Estimates for ideal, clean interfaces

crystal; method; remark; result
CuZn(110)/monazite-structured LaPO4(001); ML-predicted r2SCAN+rVV10; this method failed a lab check: a work of adhesion's change between two substrates; interface separation energy 0.63 J/m2
GdTaO4(001) with a Ru2Si(010) overlayer; ML-predicted r2SCAN+rVV10; this method failed a lab check: work of separation; work of separation per unit area 1.32 J/m2
Fm-3m YH2(111) on Fm-3m Cs2PbCl6(111); ML-predicted r2SCAN+rVV10; this method failed a lab check: work of separation; work of separation per unit area 2.29 J/m2
P63/mmc Tb(10-11) on I4/mmm Ca4P2O(001); ML-predicted r2SCAN+rVV10; this method failed a lab check: work of separation; work of separation per unit area 1.25 J/m2
InGaAs2(100) [zincblende (110)] with a Sr3SiO(100) overlayer; ML-predicted r2SCAN+rVV10; -; work of separation per unit area 0.99 J/m2
GdScO3(001) with a HfRu(110) overlayer; ML-predicted r2SCAN+rVV10; this method failed a lab check: work of separation; work of separation per unit area 2.81 J/m2
LiCl(100) with a Ta5B6(010) overlayer; ML-predicted r2SCAN+rVV10; this method failed a lab check: work of separation; work of separation per unit area 0.32 J/m2
TiN(100) with a NdGa2(10-12) overlayer; ML-predicted r2SCAN+rVV10; -; work of separation per unit area 1.55 J/m2
AlInP2(001) [zincblende (100)] with a SrTiO3(110) overlayer; ML-predicted r2SCAN+rVV10; -; work of separation per unit area 0.73 J/m2
Pd4S(001) with a HoS(100) overlayer; ML-predicted r2SCAN+rVV10; -; work of separation per unit area 2.53 J/m2
SrCl2(111) with a hexagonal La(0001) overlayer; ML-predicted r2SCAN+rVV10; this method failed a lab check: work of separation; work of separation per unit area 0.39 J/m2
Zr(10-10) with a V3Sb(110) overlayer; ML-predicted r2SCAN+rVV10; -; work of separation per unit area 4.45 J/m2
P-3m1 Sm2O2Se(01-11) on R-3m RbTmS2(10-11); ML-predicted r2SCAN+rVV10; -; work of separation per unit area 0.67 J/m2
MnGa(001) with a Co2AlSi2(0001) overlayer; ML-predicted r2SCAN+rVV10; -; work of separation per unit area 3.54 J/m2
P21/c La2SiO5(010) on P-1 Te3SeO8(001); ML-predicted r2SCAN+rVV10; -; work of separation per unit area 0.61 J/m2
P-6m2 WC(10-10) on P3121 GeO2(10-11); ML-predicted r2SCAN+rVV10; this method failed a lab check: work of separation; work of separation per unit area 1.78 J/m2